Calculated results with some random noise added

[approximate HSE] cubic O3Y2 (space group Ia-3), complex of yttrium-site aluminum and yttrium-site aluminum (remark: the host may rearrange around Al_Y–Al_Y(+2)): (2+/+) thermodynamic transition level below the conduction band edge = 5.29 eV
[approximate HSE] baddeleyite (O2Zr), complex of zirconium-site calcium and oxygen-site carbon: pair binding energy (C_O⁰ + Ca_Zr²⁻ → (C_O–Ca_Zr)²⁻, positive if bound) = 0.67 eV
[approximate HSE] zinc-blende AsGa, complex of arsenic-site tellurium and arsenic-site silicon: pair binding energy (Si_As⁻ + Te_As⁺ → (Si_As–Te_As)⁰, positive if bound) = 0.69 eV
[approximate HSE] monoclinic GaInO4Zn (space group P2/m), complex of an interstitial hydrogen atom and an interstitial hydrogen atom, ordered alloy phase: pair binding energy (neutral pair from neutral constituents, positive if bound) = 0.03 eV
[approximate HSE] monoclinic HfO2 (space group P21/c), C on O's site next to In on Hf's site: pair binding energy (C_O⁺ + In_Hf⁻ → (C_O–In_Hf)⁰, positive if bound) = 1.16 eV
[approximate HSE] α-Al2O3, complex of an aluminum monovacancy and aluminum-site silicon (remark: Si_Al–v_Al can rearrange into a lower defect; v_Al can rearrange into a lower defect): pair binding energy (Si_Al⁺ + V_Al²⁻ → (Si_Al–V_Al)⁻, positive if bound) = 1.51 eV
[approximate HSE] 4H-SiC (space group P63mc), Cl on C's site next to interstitial N (remark: N_i can rearrange into a lower defect): pair binding energy (Cl_C⁰ + N_i⁻ → (Cl_C–N_i)⁻, positive if bound) = 2.04 eV
[approximate HSE] wurtzite AlN, complex of a nitrogen self-interstitial and nitrogen-site oxygen (remark: O_N–N_i(+3) is lower with its parts further apart; the host may rearrange around O_N–N_i(+3)): pair binding energy (Fermi energy at the valence band edge, positive if bound) = -1.72 eV